A fitted model's guesses for real and hypothetical materials.

Tl₂ZnGePdF₁₂ (R3̄, No. 148), temperature: 300 K / ML-DFT (r2SCAN) / phonon thermal conductivity of the isotopically pure crystal: 0.71 W/(m·K)
CsYMo2O8 (I212121), temperature: 300 / ML-DFT (r2SCAN) / isotopically pure average lattice thermal conductivity at room temperature (r2SCAN, BTE): 1.22 W/(m·K)
Be₄SO₇ (P3₂, No. 145), temperature: 300 / ML-DFT (r2SCAN) / isotopically pure average lattice thermal conductivity at room temperature (r2SCAN, BTE): 34 W/(m·K)
TlMnAs₃S₆ (P31c, No. 159), temperature: 300 K / ML-DFT (r2SCAN) / phonon thermal conductivity of the isotopically pure crystal: 0.65 W/(m·K)
Zn3Hg3Se8S2 (C2/m), at 300 K / ML-r2SCAN+rVV10 / phonon thermal conductivity of the isotopically pure crystal: 0.73 W/(m·K)
Li₅PCl₂ (C2, No. 5), temperature: 300 K / ML-DFT (r2SCAN) / phonon thermal conductivity of the isotopically pure crystal: 1.34 W/(m·K)
Cu₂ZnGeTeS₃ (P1, No. 1), temperature: 300 / ML-DFT (r2SCAN) / isotopically pure average lattice thermal conductivity at room temperature (r2SCAN, BTE): 6.6 W/(m·K)
Fr₂CaCd₃O₅ (P2₁2₁2, No. 18) / ML-DFT (r2SCAN) / isotopically pure average lattice thermal conductivity at room temperature (r2SCAN, BTE): 1.18 W/(m·K)
Ga₃Si₃Bi₂Te₁₁S (R3m, No. 160), temperature: 300 K / ML-r2SCAN+rVV10 / phonon thermal conductivity of the isotopically pure crystal: 1.24 W/(m·K)
Li2H10C18O5 (P-4m2) / ML-DFT (r2SCAN) / isotopically pure average lattice thermal conductivity at room temperature (r2SCAN, BTE): 4.6 W/(m·K)
K₃NaTlGeP₃ (P1, No. 1), temperature: 300 / ML-DFT (r2SCAN) / isotopically pure average lattice thermal conductivity at room temperature (r2SCAN, BTE): 0.57 W/(m·K)
Si₅Sn₆Ge₄Se₁₂S₁₂ (P2₁2₁2₁, No. 19) / ML-r2SCAN+rVV10 / isotopically pure average lattice thermal conductivity at room temperature (r2SCAN, BTE): 0.55 W/(m·K)
Ba4N2HBr (R-3m), at 300 K / ML-DFT (r2SCAN) / phonon thermal conductivity of the isotopically pure crystal: 1.37 W/(m·K)
Ca₄GeTe₅ (P3₁, No. 144) / ML-r2SCAN+rVV10 / isotopically pure average lattice thermal conductivity at room temperature (r2SCAN, BTE): 1.14 W/(m·K)
NaLi₃CrSbO₆ (C2, No. 5), temperature: 300 K / ML-r2SCAN+U / phonon thermal conductivity of the isotopically pure crystal: 5.8 W/(m·K)
Na₂SrSiO₄ (P3₁21, No. 152), temperature: 300 K / ML-DFT (r2SCAN) / phonon thermal conductivity of the isotopically pure crystal: 2.01 W/(m·K)
Be₂ZnN₂ (I4/mmm, No. 139) / ML-DFT (r2SCAN) / isotopically pure average lattice thermal conductivity at room temperature (r2SCAN, BTE): 34 W/(m·K)
copper germanium sulfide (Cmc2₁, No. 36), temperature: 300 K / ML-DFT (r2SCAN) / phonon thermal conductivity of the isotopically pure crystal: 6.8 W/(m·K)
Ag₂ZnPdO₄ (P2/m, No. 10), temperature: 300 K / ML-r2SCAN+U / phonon thermal conductivity of the isotopically pure crystal: 13.2 W/(m·K)
SrGeTe₂ (R3̄m, No. 166) / ML-DFT (r2SCAN) / isotopically pure average lattice thermal conductivity at room temperature (r2SCAN, BTE): 0.94 W/(m·K)
Li₃TeI (Pm3̄m, No. 221), temperature: 300 K / ML-DFT (r2SCAN) / phonon thermal conductivity of the isotopically pure crystal: 1.69 W/(m·K)
Cd3MgSe4 (P-43m), at 300 K / ML-r2SCAN+rVV10 / phonon thermal conductivity of the isotopically pure crystal: 4.9 W/(m·K)
Y5V2O12 (C2/m), at 300 K / ML-DFT (r2SCAN) / phonon thermal conductivity of the isotopically pure crystal: 6.6 W/(m·K)
VSiF₇ (P1̄, No. 2), temperature: 300 K / ML-r2SCAN+U+rVV10 / phonon thermal conductivity of the isotopically pure crystal: 3.9 W/(m·K)